## rhombohedral Li2Na2Cu15 (R-3m)
ML-DFT-r2SCAN results
estimated electronic band gap: 0.00 eV